Estimates, from a fitted model

For each compound: ML-estimated lattice constant a [Å]; ML-estimated bulk modulus [GPa]; ML-estimated formation enthalpy [eV/atom]; ML-estimated CTE [10⁻⁶ K⁻¹]
P63mc Zr0.55Al0.45O: 3.83 201 -2.97 8
Ia-3d Gd3Sc2Fe3S12: 12.4 75 -1.64 11
P4/nmm BaAgH: 4.77 31.5 -0.35 20
Fm-3m CsMnC3Al3: 6.13 98 -0.19 10
Pm-3n Fe3In: 5.52 115 0.05 14
P63/mmc Y0.4Sm0.6: 3.94 38.5 -0.05 12
P63cm Sr3TmB3O9: 9.7 85 -3.28 11
P-3c1 Rb1.97K0.03SnGe3O9: 8.5 83 -2.05 9
P63/mcm La5Pb3Au: 9.8 52 -0.78 14
Fm-3m PdPtRhAu: 3.79 220 0.02 11
R-3 Sr2Ru15O32: 8.1 219 -1.31 7.9
I-43m Ge4Ir4Au3: 7.7 193 -0.15 10
P63/mmc Fe2MnSn0.42Sb0.58: 5.44 97 -0.08 15
P4/nmm CeAgBi2: 4.39 61 -0.62 16
F-43m Pr4NiLi: 13.7 37.4 -0.18 17
F-43m TbNd4S: 9.6 47.7 -0.73 13
P213 TiSnS: 4.00 101 -0.98 14
P4/mbm Mn2ReBr2: 5.48 35.1 -0.52 20
Fm-3m SiAu2S: 6.6 70 -0.18 16
I4/mmm Ba3NdMn2O8: 5.07 109 -2.85 11
P63/mmc GaAsPb: 4.42 55 -0.18 10
P63mc Ta2InAsH6O6: 6.9 47.0 -1.43 15
P-3 AgClCu5P2O10: 8.7 91 -1.42 9
Im-3m Cd4As6Pt7: 8.3 131 -0.37 13
Pm-3m AlAsSc3: 4.67 85 -0.91 10
R-3m Br6InLiRb2: 9.1 16.6 -1.64 37
R-3m LiCa0.192Al0.3Zn0.008Ti0.5O2: 3.93 132 -3.00 14
I4/mcm AgErTe2: 7.5 46.5 -0.99 14
I-43d HgLa2S4: 10.4 67 -1.86 11
R3m Sn3Bi2Te6: 4.28 35.8 -0.29 19
R-3 RbNiF6: 7.7 20.1 -1.83 27
P63/mcm Ti5InSb3: 8.5 107 -0.61 12